According to ML-r²SCAN, ZnAgNb (No. 67) has a formation energy from the elements of -0.03 eV/atom.

At the ML-r²SCAN level, a Mo3Si/4H-SiC(0001) Schottky junction shows an interface energy of 2.24 J m-2.

According to ML-r2SCAN+U, AgNi2FeV2GeO11 (No. 9) has a bulk modulus of 133 GPa.

At the ML-r2SCANh level, NaAsTeO6 (No. 163) shows an ε(0) of 7.1.